A fitted model's guesses (not first-principles results).

Task: estimate the ML-r²SCAN result for largely disordered CaNb deposited on SiO2 (remark: a learned potential made the glass; this method failed a lab check).
Answer: effective work function (EWF) 2.96 eV

Q: What does ML-r²SCAN give for crystalline TaC deposited on Al2O3, with 2 interfacial O atoms per nm² (remark: a learned potential made the glass; this method failed a lab check)?
A: The effective work function (EWF) is 4.93 eV.

Q: What does ML-r²SCAN give for crystalline Hf3NbC4 deposited on HfSiO4 (remark: a learned potential made the glass; this method failed a lab check)?
A: The effective work function (EWF) is 4.42 eV.

Q: What does ML-r²SCAN give for crystalline OsPt deposited on Al2O3 (remark: a learned potential made the glass; this method failed a lab check)?
A: The effective work function (EWF) is 5.35 eV.

Q: What does ML-r²SCAN give for Ca3Pt deposited on SiO2 (remark: a learned potential made the glass; this method failed a lab check)?
A: The effective work function (EWF) is 2.96 eV.

Task: estimate the ML-r²SCAN result for SrZr deposited on HfO2 (remark: a learned potential made the glass; this method failed a lab check).
Answer: effective work function (EWF) 3.25 eV

Task: estimate the ML-r²SCAN result for Cr3Ag deposited on HfO2 (remark: a learned potential made the glass; this method failed a lab check).
Answer: effective work function (EWF) 3.85 eV

Task: estimate the ML-r²SCAN result for crystalline Al3ScC4 deposited on HfO2 (remark: a learned potential made the glass; this method failed a lab check).
Answer: effective work function (EWF) 3.45 eV